According to ML-HSE06 hybrid DFT, the (210) surface of Sn2MgWO6 (Fm-3m) (from the bulk band edges) has an ionization energy of 6.1 eV.
At the ML-HSE06 hybrid DFT level, the (010) surface of Sr2NbN3 (Cmc21) (from the bulk band edges) shows an ionization energy of 3.1 eV.
According to ML-HSE06 hybrid DFT, the (100) facet of C11H13N5O4 (P21, No. 4) (from the bulk band edges) has an ionization energy of 6.0 eV.
According to ML-HSE06 hybrid DFT, the (20-1) facet of ZnCa4O5 (C2/m, No. 12) (from the bulk band edges) has an ionization energy of 5.3 eV.
According to ML-r2SCAN+U, the (010) surface of NaLiCr2O7 (Cmcm) (from the bulk band edges) has an ionization energy of 8.2 eV.
According to ML-HSE06 hybrid DFT, the (113) facet of Dy(NH2SO3)3·2H2O (P-1, No. 2) (from the bulk band edges) (remark: 4f levels left out) has an ionization energy of 8.6 eV.
At the ML-HSE06 hybrid DFT level, the (012) facet of LiLaYTaO6 (Pc, No. 7) (from the bulk band edges) shows an ionization energy of 7.3 eV.
At the ML-r2SCAN meta-GGA level, the (111) facet of Sr3GeO5 (I4/mcm, No. 140) (from the bulk band edges) shows an ionization energy of 3.8 eV.
According to ML-r2SCAN+rVV10, the (110) facet of In2ScH6 (C2/m, No. 12) (from the bulk band edges) has an ionization energy of 5.0 eV.
At the ML-r2SCAN+rVV10 level, the (311) facet of GeI2F2 (C2/c, No. 15) (from the bulk band edges) shows an ionization energy of 7.0 eV.
At the ML-r2SCAN+U level, the (010) surface of Cs2AlTi2BO8 (Pna21) (from the bulk band edges) shows an ionization energy of 6.6 eV.
At the ML-HSE06 hybrid DFT level, the (001) surface of CdTeS3 (P21/c) (from the bulk band edges) shows an ionization energy of 6.1 eV.
At the ML-HSE06 hybrid DFT level, the (110) facet of Mg3Ca2S7 (Cmc21, No. 36) (from the bulk band edges) shows an ionization energy of 6.1 eV.
According to ML-HSE06 hybrid DFT, the (0001) facet of silicon nitride (P63/m, No. 176) (from the bulk band edges) has an ionization energy of 6.5 eV.
At the ML-HSE06 hybrid DFT level, the (103) facet of gallium selenate (P4/mmm, No. 123) (from the bulk band edges) shows an ionization energy of 10.3 eV.
According to ML-HSE06 hybrid DFT, the (110) facet of K2CdTiSe4 (I-42m, No. 121) (from the bulk band edges) has an ionization energy of 4.1 eV.
At the ML-r2SCAN+rVV10 level, the (10-11) facet of rubidium hexafluorostannate (P-3m1, No. 164) (from the bulk band edges) shows an ionization energy of 9.1 eV.
According to ML-r2SCAN+U, the (110) surface of Tl3GeF7 (P4/mbm) (from the bulk band edges) has an ionization energy of 6.3 eV.
At the ML-r2SCAN meta-GGA level, the (10-10) facet of Al2(TeO3)3 (P63/m, No. 176) (from the bulk band edges) shows an ionization energy of 7.2 eV.
According to ML-r2SCAN+rVV10, the (010) surface of Ag3TaSe2S2 (Cmm2) (from the bulk band edges) has an ionization energy of 5.1 eV.
According to ML-HSE06 hybrid DFT, the (010) facet of Tl2Ni3F8 (Pm, No. 6) (from the bulk band edges) has an ionization energy of 6.9 eV.
At the ML-r2SCAN+rVV10 level, the (113) facet of BiSe2Br4 (P-421m, No. 113) (from the bulk band edges) shows an ionization energy of 6.5 eV.
According to ML-HSE06 hybrid DFT, the (10-11) facet of MgPbF6 (R-3, No. 148) (from the bulk band edges) has an ionization energy of 12.1 eV.
At the ML-r2SCAN meta-GGA level, the (31-1) facet of Sr2C2SN2O (C2/m, No. 12) (from the bulk band edges) shows an ionization energy of 5.4 eV.